Machine-learning estimates for possibly hypothetical materials (not first-principles results):

Task: estimate the ML-HSE result for Ba2ZnSi2O7 (P-421m).
Answer: predicted band gap 5.77 eV

Q: What does ML-r²SCAN give for the Nb3Y/ZrO2 interface (remark: a learned potential made the glass; this method failed a lab check)?
A: The effective work function is 3.62 eV.

Task: estimate the ML model of a dielectric-dependent hybrid with spin–orbit coupling result for BaTi0.5Ge0.5O3/La0.5Bi0.5Ga0.25Sc0.75O3 on KNbO3(001) (remark: this method failed a lab check).
Answer: electron barrier from the first layer into the second 0.47 eV

Task: estimate the ML-GW (G0W0 from r2SCAN) result for AuAlO2 (P63/mmc).
Answer: predicted band gap 1.75 eV

Q: What does an ML model of a dielectric-dependent hybrid with spin–orbit coupling give for the junction between BaZrxTi1−xO3 (x = 0.75) and LaScO3, (001) orientation, at the in-plane lattice constant of LaScO3 (remark: this method failed a lab check)?
A: The hole barrier from the first layer into the second is -0.14 eV.

Q: What does ML-DD-RSH-CAM give for a selenium vacancy (V_Se) in NaCa2AlSe4 (I-42m) (remark: further charges may be stable)?
A: The transition level above valence band (0/-1) is 3.93 eV.

Q: What does ML-r2SCAN+rVV10 give for the Rh(001)–Pt2Si(101) (ThH2 structure) interface (remark: this method failed a lab check)?
A: The work of separation is 3.59 J/m².

Q: What does ML-HSE06 on a learned potential's paths give for barium vacancy hopping in BaTi2Se5 (C2) (ion charge: 2, path: the easiest)?
A: The migration barrier is 1.41 eV.

Q: What does ML-HSE06 with spin–orbit coupling give for AlSb/In0.0625Al0.8125Ga0.125As on GaP(001) (remark: this method failed a lab check)?
A: The hole barrier from the first layer into the second is 1.17 eV.

Task: estimate the ML-r²SCAN result for the (001) surface of Mg4Cu2Pt5 (P2/m).
Answer: work function 4.62 eV

Task: estimate the ML-r²SCAN result for La3AsS3 (P213).
Answer: predicted band gap 1.50 eV

Task: estimate the ML-r²SCAN result for Sr7CaHf3Sc3Zn12 (Pmmm).
Answer: plasma frequency 2.77 eV